{"formula": "AlAs2Cr2Li3O14", "sg": "P-1", "xc": "ML-r²SCAN", "remark": "without LO-TO splitting", "highest Γ-point phonon frequency [cm^-1]": 1018}
{"formula": "KGaH4", "sg": "Pnma", "xc": "ML-r²SCAN", "remark": "without LO-TO splitting", "highest Γ-point phonon frequency [cm^-1]": 1904}
{"formula": "Al5CuTe8", "sg": "C2", "xc": "ML-r²SCAN", "remark": "without LO-TO splitting", "highest Γ-point phonon frequency [cm^-1]": 349}
{"formula": "Mg3SSe2", "sg": "Cc", "xc": "ML-r2SCAN+rVV10", "remark": "without LO-TO splitting", "highest Γ-point phonon frequency [cm^-1]": 343}
{"formula": "TlSi2S4(SH)·H2S", "sg": "Fdd2", "xc": "ML-r²SCAN", "remark": "without LO-TO splitting", "highest Γ-point phonon frequency [cm^-1]": 2158}
{"formula": "As15Pd17", "sg": "Pm-3m", "xc": "ML-r²SCAN", "remark": "without LO-TO splitting", "highest Γ-point phonon frequency [cm^-1]": 243}
{"formula": "BaEu2O5Se", "sg": "P-4b2", "xc": "ML-PBEsol+U", "remark": "without LO-TO splitting", "highest Γ-point phonon frequency [cm^-1]": 698}
{"formula": "BrCa4PSe2", "sg": "P2/m", "xc": "ML-r2SCAN+rVV10", "remark": "without LO-TO splitting", "highest Γ-point phonon frequency [cm^-1]": 280}
{"formula": "K3LaP2S8", "sg": "P21", "xc": "ML-r2SCAN+rVV10", "remark": "without LO-TO splitting", "highest Γ-point phonon frequency [cm^-1]": 608}
{"formula": "Be5S4Se", "sg": "R3m", "xc": "ML-r2SCAN+rVV10", "remark": "without LO-TO splitting", "highest Γ-point phonon frequency [cm^-1]": 682}
{"formula": "KLi2S4Sb", "sg": "I-42m", "xc": "ML-r2SCAN+rVV10", "remark": "without LO-TO splitting", "highest Γ-point phonon frequency [cm^-1]": 404}
{"formula": "Al3MnZr2", "sg": "P63/mmc", "xc": "ML-r²SCAN", "remark": "without LO-TO splitting", "highest Γ-point phonon frequency [cm^-1]": 409}
{"formula": "hexagonal perovskite Cl3NiRb", "xc": "ML-r2SCAN+U+rVV10", "remark": "without LO-TO splitting", "highest Γ-point phonon frequency [cm^-1]": 294}
{"formula": "Co2O7V2", "sg": "P21/c", "xc": "ML-r²SCAN", "remark": "without LO-TO splitting", "highest Γ-point phonon frequency [cm^-1]": 963}
{"formula": "NiO6SeSn", "sg": "P42nm", "xc": "ML-r2SCAN+U", "remark": "without LO-TO splitting", "highest Γ-point phonon frequency [cm^-1]": 808}
{"formula": "Fe2Mg3O18Te6", "sg": "R-3c", "xc": "ML-r2SCAN+U", "remark": "without LO-TO splitting", "highest Γ-point phonon frequency [cm^-1]": 804}
{"formula": "NbO3Rb", "sg": "Pnma", "xc": "ML-r²SCAN", "remark": "without LO-TO splitting", "highest Γ-point phonon frequency [cm^-1]": 905}
{"formula": "As4Ir4TiZr2", "sg": "I-42m", "xc": "ML-r²SCAN", "remark": "without LO-TO splitting", "highest Γ-point phonon frequency [cm^-1]": 295}
{"formula": "CaCoCuF7", "sg": "P2/c", "xc": "ML-r2SCAN+U", "remark": "without LO-TO splitting", "highest Γ-point phonon frequency [cm^-1]": 592}
{"formula": "Y4AuO4(PO4)3", "sg": "Imm2", "xc": "ML-r²SCAN", "remark": "without LO-TO splitting", "highest Γ-point phonon frequency [cm^-1]": 1136}
{"formula": "F6Ge2Ni", "sg": "P21/m", "xc": "ML-r²SCAN", "remark": "without LO-TO splitting", "highest Γ-point phonon frequency [cm^-1]": 568}
{"formula": "CoO4P", "sg": "I-4", "xc": "ML-r²SCAN", "remark": "without LO-TO splitting", "highest Γ-point phonon frequency [cm^-1]": 1095}
{"formula": "Al7Cu2Mg2Sr2Zn6", "sg": "P3m1", "xc": "ML-r²SCAN", "remark": "without LO-TO splitting", "highest Γ-point phonon frequency [cm^-1]": 336}
{"formula": "BiCaS4Tl", "sg": "C2/m", "xc": "ML-r2SCAN+rVV10", "remark": "without LO-TO splitting", "highest Γ-point phonon frequency [cm^-1]": 317}
{"formula": "Mg2Ni3O5", "sg": "Fm-3m", "xc": "ML-r²SCAN", "remark": "without LO-TO splitting", "highest Γ-point phonon frequency [cm^-1]": 570}
{"formula": "Co4Ir", "sg": "I4/m", "xc": "ML-r²SCAN", "remark": "without LO-TO splitting", "highest Γ-point phonon frequency [cm^-1]": 251}
{"formula": "Al4As6S18", "sg": "C2", "xc": "ML-r2SCAN+rVV10", "remark": "without LO-TO splitting", "highest Γ-point phonon frequency [cm^-1]": 454}
{"formula": "Ca4Cl16Na2S9Si6", "sg": "P-6m2", "xc": "ML-r²SCAN", "remark": "without LO-TO splitting", "highest Γ-point phonon frequency [cm^-1]": 681}
{"formula": "GaMnS7Sm3", "sg": "P63", "xc": "ML-r²SCAN", "remark": "without LO-TO splitting", "highest Γ-point phonon frequency [cm^-1]": 389}
{"formula": "La4Y3Lu9S24", "sg": "P21/m", "xc": "ML-r²SCAN", "remark": "without LO-TO splitting", "highest Γ-point phonon frequency [cm^-1]": 357}
{"formula": "K4ZnP2S8", "sg": "Ibam", "xc": "ML-r2SCAN+rVV10", "remark": "without LO-TO splitting", "highest Γ-point phonon frequency [cm^-1]": 601}
{"formula": "Sc2GeO5", "sg": "C2/c", "xc": "ML-HSE06", "remark": "without LO-TO splitting", "highest Γ-point phonon frequency [cm^-1]": 846}